Estimates, from a fitted model

Columns: ML-estimated band gap [eV]; ML-estimated formation enthalpy [eV/atom]; ML-estimated shear modulus [GPa]; ML-estimated volume per atom [Å³]; ML-estimated Debye temperature [kelvins]
RbYNb4O12 = 3.42, -3.01, 53, 13.57, 424
AlInTe2Se = 1.61, -0.62, 15, 31.3, 185
sodium orthotantalate (Na3TaO4) (space group P2/c) = 4.83, -2.56, 46, 12.18, 414
Ba2CdSb2 = 0.75, -0.95, 19, 36.9, 181
Sn0.98In0.02S = 1.09, -0.52, 21, 24.6, 220
Mn0.88Co0.12O (space group Fm-3m) = 3.51, -1.93, 56, 11.02, 489
SmCuHgSe3 = 1.41, -1.02, 22, 23.9, 185
Y2TeO2 = 2.18, -3.28, 43, 19.02, 323
GdAl3S6 (space group P21/m) = 2.85, -1.60, 31, 20.4, 346
LiCdBi3S6 = 1.15, -0.54, 21, 23.9, 207
TiCl1.25Br0.75O3 = 2.84, -1.68, 12, 19.14, 223
Br2ILiRb2 = 5.65, -1.84, 7.2, 36.3, 143
Yb0.01Ca0.99As = 0.75, -1.18, 29, 26.2, 304
Zn0.1Al0.9As0.95Te0.05 = 2.10, -0.57, 40, 22.9, 363
Pr3PtO7 = 2.04, -2.86, 59, 14.07, 359
CrYSe3 = 0.65, -1.40, 36, 21.7, 274
TlVSe2 = 0.39, -0.68, 22, 22.9, 173
YbBr0.98Cl0.02O (space group P4/nmm) = 3.26, -3.04, 27, 19.66, 226
BaEu1.8Nd0.2PdO5 = 2.13, -2.77, 53, 14.45, 325
YI0.9Cl0.1O = 4.63, -3.06, 23, 23.7, 226
CuBi1.02As0.0092Sb0.0008Se1.81S0.15 = 0.73, -0.30, 20, 23.9, 186
Cs2NaLu0.04Sc0.96I6 = 3.03, -1.63, 7.2, 42.8, 122
Mg2W3O8 (space group P63mc) = 1.69, -2.35, 80, 10.96, 467
Na0.01Sn0.99S = 1.14, -0.53, 21, 24.5, 221
BiBSbIO4 = 2.45, -1.63, 23, 17.63, 238
Sr3Bi2TeO9 = 2.56, -2.12, 46, 15.16, 330
Ba0.8Sr0.2Ir10O15 = 1.01, -0.93, 75, 11.55, 350
KSr3.7Hg0.3B3O9 = 4.02, -2.91, 30, 13.94, 351
BeSiAs2 = 1.70, -0.29, 60, 18.75, 457
Ba2MnGe2S6O = 3.15, -1.49, 19, 25.2, 244
BaLa2Cr3O10 = 1.15, -2.88, 80, 12.33, 475
BaErKSe3 = 2.99, -2.09, 22, 30.4, 210